ML estimates for possibly hypothetical materials.

According to ML-r2SCAN+rVV10, glassy 67.5SnO2–27.2Ga2O3–5.3In2O3 (mol%) (remark: a learned potential made the glass) has a mass per unit volume of 6.2 g cm⁻³.
According to ML-r2SCAN+rVV10, glassy 37Nb2O5–34.2TiO2–28.8SiO2 (mol%) (remark: a learned potential made the glass) has a mass per unit volume of 3.8 g cm⁻³.